Surrogate-model predictions

{"compound": "Pm-3n Nb3Pt(100) on Fm-3m Rh(100)", "method": "surrogate r2SCAN+rVV10", "ideal work of separation [J/m^2]": 5.9}
{"compound": "CuAl (001) (C2/m) grown on Co (101̄0) (P6₃/mmc)", "method": "surrogate r2SCAN+rVV10", "ideal work of separation [J/m^2]": 3.4}
{"compound": "Pnnm CuSe2(101) on P63/mmc Zr(10-10)", "method": "surrogate r2SCAN+rVV10", "ideal work of separation [J/m^2]": 4.3}
{"compound": "CuPN₂ (101) (I4̄2d) grown on Ba₂PbO₄ (001) (I4/mmm)", "method": "surrogate r2SCAN+rVV10", "ideal work of separation [J/m^2]": 1.7}
{"compound": "LuPd (100) (Pm3̄m) grown on Na₂O (111) (Fm3̄m)", "method": "surrogate r2SCAN+rVV10", "remark": "this method failed a lab check: work of separation", "ideal work of separation [J/m^2]": 1.1}
{"compound": "TiAl₃ (001) (I4/mmm) grown on Ni (111) (Fm3̄m)", "method": "surrogate r2SCAN+rVV10", "ideal work of separation [J/m^2]": 4.5}
{"compound": "I-42d CdSnAs2(100) on F-43m GaP(100)", "method": "surrogate r2SCAN+rVV10", "ideal work of separation [J/m^2]": 1.4}
{"compound": "Cmm2 V2MoO8(010) on P4/mmm K2PtCl4(100)", "method": "surrogate r2SCAN+rVV10", "ideal work of separation [J/m^2]": 0.3}
{"compound": "Na₃P (101̄0) (P6₃/mmc) grown on ZrS₂ (0001) (P3̄m1)", "method": "surrogate r2SCAN+rVV10", "ideal work of separation [J/m^2]": 0.6}
{"compound": "Cd (0001) (P6₃/mmc) grown on AgAlS₂ (101) (I4̄2d)", "method": "surrogate r2SCAN+rVV10", "remark": "this method failed a lab check: work of separation", "ideal work of separation [J/m^2]": 0.7}
{"compound": "Cu (110) (Fm3̄m) grown on ZrB₁₂ (110) (Fm3̄m)", "method": "surrogate r2SCAN+rVV10", "ideal work of separation [J/m^2]": 3.7}
{"compound": "Ta₂AlC (0001) (P6₃/mmc) grown on Co (111) (Fm3̄m)", "method": "surrogate r2SCAN+rVV10", "ideal work of separation [J/m^2]": 5.4}
{"compound": "HfMo₂ (100) (Fd3̄m) grown on PtGe₂ (010) (Pnnm)", "method": "surrogate r2SCAN+rVV10", "ideal work of separation [J/m^2]": 3.7}
{"compound": "Pt₂B (0001) (P6₃/mmc) grown on HoAs (100) (Fm3̄m)", "method": "surrogate r2SCAN+rVV10", "ideal work of separation [J/m^2]": 2.3}
{"compound": "Ta₂C (0001) (P3̄m1) grown on HfRu (110) (Pm3̄m)", "method": "surrogate r2SCAN+rVV10", "ideal work of separation [J/m^2]": 4.8}
{"compound": "P21/m TaSe3(001) on I-43d Cu15Si4(110)", "method": "surrogate r2SCAN+rVV10", "ideal work of separation [J/m^2]": 1.4}
{"compound": "Cr₃C (011) (Pnma) grown on NdHg (110) (Pm3̄m)", "method": "surrogate r2SCAN+rVV10", "ideal work of separation [J/m^2]": 3.2}
{"compound": "Ti₂InN (0001) (P6₃/mmc) grown on Ni₂In₃ (011̄1) (P3̄m1)", "method": "surrogate r2SCAN+rVV10", "ideal work of separation [J/m^2]": 3.3}
{"compound": "Sr (111) bonded to Y₂Si₂O₇ (111)", "method": "surrogate r2SCAN+rVV10", "remark": "this method failed a lab check: a work of adhesion's change between two substrates", "ideal work of separation [J/m^2]": 0.9}
{"compound": "LaZn₅ (101̄0) (P6/mmm) grown on PdAs₂ (100) (Pa3̄)", "method": "surrogate r2SCAN+rVV10", "ideal work of separation [J/m^2]": 2.3}
{"compound": "SrTl (100) (Pm3̄m) grown on PrPt₂ (100) (Fd3̄m)", "method": "surrogate r2SCAN+rVV10", "ideal work of separation [J/m^2]": 2.4}
{"compound": "IrGe (001) (Pnma) grown on Nb₅Se₄ (110) (I4/m)", "method": "surrogate r2SCAN+rVV10", "ideal work of separation [J/m^2]": 1.5}
{"compound": "LaPt₂ (110) (Fd3̄m) grown on GdGaO₃ (001) (Pnma)", "method": "surrogate r2SCAN+rVV10", "remark": "this method failed a lab check: work of separation", "ideal work of separation [J/m^2]": 2.1}
{"compound": "Ta₂C (011̄1) (P3̄m1) grown on HfB₂ (101̄1) (P6/mmm)", "method": "surrogate r2SCAN+rVV10", "ideal work of separation [J/m^2]": 4.1}
{"compound": "HfN (100) (Fm3̄m) grown on BP (100) (F4̄3m)", "method": "surrogate r2SCAN+rVV10", "remark": "this method failed a lab check: work of separation", "ideal work of separation [J/m^2]": 3}
{"compound": "Fddd SrN6(011) on Pnma LaYO3(100)", "method": "surrogate r2SCAN+rVV10", "ideal work of separation [J/m^2]": 1}
{"compound": "ScRh₃ (111) (Pm3̄m) grown on BaSb₂O₆ (112̄0) (P3̄1m)", "method": "surrogate r2SCAN+rVV10", "remark": "this method failed a lab check: work of separation", "ideal work of separation [J/m^2]": 2.6}
{"compound": "TaGe₂ (0001) (P6₂22) grown on Y₅Ge₃ (0001) (P6₃/mcm)", "method": "surrogate r2SCAN+rVV10", "ideal work of separation [J/m^2]": 2.6}
{"compound": "Sr(111) on MoB2(10−14) (rhombohedral MoB2 structure)", "method": "surrogate r2SCAN+rVV10", "remark": "this method has passed no lab check, and failed one on pairs that react", "ideal work of separation [J/m^2]": 2.2}
{"compound": "AlGaN₂ (010) (Pmc2₁) [wurtzite (10-10)] grown on CaCrO₄ (110) (I4₁/amd)", "method": "surrogate r2SCAN+rVV10", "ideal work of separation [J/m^2]": 0.8}
{"compound": "TaO₂ (100) (P4₂/mnm) grown on Li₂PdO₂ (011) (Immm)", "method": "surrogate r2SCAN+rVV10", "remark": "this method failed a lab check: work of separation", "ideal work of separation [J/m^2]": 2.5}
{"compound": "P-3m1 Co2AlSi2(0001) on Pm-3n Nb3Sn(111)", "method": "surrogate r2SCAN+rVV10", "ideal work of separation [J/m^2]": 3.8}